Estimates for ideal, clean interfaces

Formula; Functional; Remark; Result
CoAl(110)/fluorite-type BaF2(111) stack; ML-estimated r²SCAN+rVV10; this method failed a lab check: a work of adhesion's change between two substrates; interface separation energy 0.56 J/m²
tetragonal NbPd3(112)/hexagonal BaAg5(10-10) stack; ML-estimated r²SCAN+rVV10; -; work of separation per unit area 2.31 J/m²
cubic BaMoO3(110)/cubic PbSe(100) stack; ML-estimated r²SCAN+rVV10; this method failed a lab check: work of separation; work of separation per unit area 0.82 J/m²
bcc Ta(111)/cubic ZnSe(110) stack; ML-estimated r²SCAN+rVV10; this method failed a lab check: work of separation; work of separation per unit area 2.34 J/m²
orthorhombic PbBr2(001)/rhombohedral LiRhO2(0001) stack; ML-estimated r²SCAN+rVV10; -; work of separation per unit area 0.4 J/m²
MAX-phase Zr2InN(10-10)/cubic Mo3Ge(100) stack; ML-estimated r²SCAN+rVV10; -; work of separation per unit area 2.55 J/m²
cubic YSb(100)/cubic Sr3SnO(110) stack; ML-estimated r²SCAN+rVV10; -; work of separation per unit area 0.61 J/m²
Fm-3m La(111) on Cmcm ZrSi2(010); ML-estimated r²SCAN+rVV10; -; work of separation per unit area 3.31 J/m²
Pt(001)/Ti-terminated aluminium diboride-type TiB2(0001) stack; ML-estimated r²SCAN+rVV10; this method has passed no lab check, and failed one on pairs that react; interface separation energy 7.16 J/m²
tetragonal BaWO4(112)/tetragonal Si3Ge(110) [diamond structure (100)] stack; ML-estimated r²SCAN+rVV10; -; work of separation per unit area 0.97 J/m²
chalcopyrite AgGaTe2(110)/monoclinic LuNbO4(010) stack; ML-estimated r²SCAN+rVV10; -; work of separation per unit area 0.23 J/m²
orthorhombic Fe3Al2Si4(010)/hexagonal WC(10-11) stack; ML-estimated r²SCAN+rVV10; -; work of separation per unit area 4.33 J/m²
orthorhombic W2C(101)/hexagonal Mo2GaC(10-12) stack; ML-estimated r²SCAN+rVV10; -; work of separation per unit area 4.87 J/m²
B27-TiB(210)/orthorhombic SrCaGe(001) stack; ML-estimated r²SCAN+rVV10; this method failed a lab check: work of separation; work of separation per unit area 1.83 J/m²
orthorhombic Si2N2O(100)/orthorhombic AlGaN2(100) [wurtzite (11-20)] stack; ML-estimated r²SCAN+rVV10; -; work of separation per unit area 2.82 J/m²
hcp Os(10-10)/orthorhombic IrSi(101) stack; ML-estimated r²SCAN+rVV10; -; work of separation per unit area 4.55 J/m²
hexagonal ZrNi3(10-10)/chalcopyrite MgGeAs2(110) stack; ML-estimated r²SCAN+rVV10; this method failed a lab check: work of separation; work of separation per unit area 2.75 J/m²
trigonal Ni2In3(01-11)/rhombohedral BaNiF6(11-20) stack; ML-estimated r²SCAN+rVV10; this method failed a lab check: work of separation; work of separation per unit area 1.86 J/m²
tetragonal Nb4N5(100)/rock-salt TbN(100) stack; ML-estimated r²SCAN+rVV10; this method failed a lab check: work of separation; work of separation per unit area 2.34 J/m²
tetragonal TiAl(001)/half-Heusler VFeSb(110) stack; ML-estimated r²SCAN+rVV10; this method failed a lab check: work of separation; work of separation per unit area 4.13 J/m²
P63/mmc Hf2S(0001) on F-43m BeSe(110); ML-estimated r²SCAN+rVV10; this method failed a lab check: work of separation; work of separation per unit area 2.02 J/m²
P6/mmm TaB2(10-12) on Pnnm CaBr2(010); ML-estimated r²SCAN+rVV10; this method failed a lab check: work of separation; work of separation per unit area 0.78 J/m²
fcc Cu(111)/cubic YMg(110) stack; ML-estimated r²SCAN+rVV10; -; work of separation per unit area 2.77 J/m²
orthorhombic ScSi(010)/rhombohedral RbLuSe2(10-14) stack; ML-estimated r²SCAN+rVV10; this method failed a lab check: work of separation; work of separation per unit area 0.95 J/m²